Machine-learning estimates, not calculations

| Formula | Functional | Remark | Result |
|---|---|---|---|
| YPo (100) on Mo$_{2}$N (001) | estimated r2SCAN+rVV10 | - | work of separation per unit area 1.5 J m⁻² |
| Ti$_{2}$AlC (0001) on BaPbO$_{3}$ (110) | estimated r2SCAN+rVV10 | this method failed a lab check: work of separation | work of separation per unit area 4.7 J m⁻² |
| Sb$_{2}$Te (0001) on Ba$_{4}$Sb$_{2}$O (001) | estimated r2SCAN+rVV10 | this method failed a lab check: work of separation | work of separation per unit area 0.5 J m⁻² |
| tetragonal MoO$_{2}$ (001) on PrHg (100) | estimated r2SCAN+rVV10 | - | work of separation per unit area 3.1 J m⁻² |
| PrPt$_{2}$ (100) on CoSi$_{2}$ (110) | estimated r2SCAN+rVV10 | - | work of separation per unit area 3.4 J m⁻² |
| ZrPtGe (101) on Ti$_{6}$Ge$_{5}$ (010) | estimated r2SCAN+rVV10 | - | work of separation per unit area 2.9 J m⁻² |
| Ti$_{2}$O (10$\bar{1}$0) on TmAu (111) | estimated r2SCAN+rVV10 | - | work of separation per unit area 3.2 J m⁻² |
| ZrTe$_{3}$ (001) on MnIr (110) | estimated r2SCAN+rVV10 | - | work of separation per unit area 1.8 J m⁻² |
| Na (110)/Bi$_{2}$O$_{3}$ (010) (bismite type) stack | estimated r2SCAN+rVV10 | this method failed a lab check: a work of adhesion's change between two substrates | interface separation energy 0.6 J m⁻² |
| SiTe$_{2}$ (01$\bar{1}$1) on FeS$_{2}$ (100) | estimated r2SCAN+rVV10 | this method failed a lab check: work of separation | work of separation per unit area 0.9 J m⁻² |
| P63/mmc Pt2B(0001) on Pm-3m AuZn(110) | estimated r2SCAN+rVV10 | - | work of separation per unit area 3.4 J m⁻² |
| PtSb (10$\bar{1}$0) on rhombohedral MoS$_{2}$ (0001) | estimated r2SCAN+rVV10 | this method failed a lab check: work of separation | work of separation per unit area 0.3 J m⁻² |
| Co (0001)/CoSi$_{2}$ (110) (fluorite type) stack | estimated r2SCAN+rVV10 | this method has passed no lab check, and failed one on pairs that react | interface separation energy 4.3 J m⁻² |
| Ni$_{3}$S$_{2}$ (21$\bar{3}$1) on Hf$_{2}$Te (001) | estimated r2SCAN+rVV10 | - | work of separation per unit area 1.2 J m⁻² |
| Imm2 Cu2SnTe3(121) on Pm-3m YPd3(111) | estimated r2SCAN+rVV10 | - | work of separation per unit area 2 J m⁻² |
| P4/mmm K2PdCl4(100) on R-3m KLuS2(0001) | estimated r2SCAN+rVV10 | - | work of separation per unit area 0.8 J m⁻² |
| P63/mmc Pm(0001) on P-6m2 InSe(0001) | estimated r2SCAN+rVV10 | this method failed a lab check: work of separation | work of separation per unit area 1.9 J m⁻² |
| Co$_{2}$AlSi$_{2}$ (11$\bar{2}$0) on Co$_{2}$MnGa (110) | estimated r2SCAN+rVV10 | - | work of separation per unit area 3.9 J m⁻² |
| CoPt (001) on LuIr$_{2}$ (111) | estimated r2SCAN+rVV10 | - | work of separation per unit area 4.5 J m⁻² |
| NbAu$_{2}$ (10$\bar{1}$0) on Ca (100) | estimated r2SCAN+rVV10 | - | work of separation per unit area 2.9 J m⁻² |
| P63/mmc V2GaC(0001) on F-43m InP(111)B | estimated r2SCAN+rVV10 | this method failed a lab check: work of separation | work of separation per unit area 3.8 J m⁻² |
| hexagonal Co (10$\bar{1}$0) on CuAl$_{2}$ (101) | estimated r2SCAN+rVV10 | - | work of separation per unit area 3.4 J m⁻² |
| Fd-3m ScNi2(110) on I4/m Ti5Se4(100) | estimated r2SCAN+rVV10 | - | work of separation per unit area 1.9 J m⁻² |
| P63/mmc Ru(0001) on P43212 Cu2S(101) | estimated r2SCAN+rVV10 | this method failed a lab check: work of separation | work of separation per unit area 2.4 J m⁻² |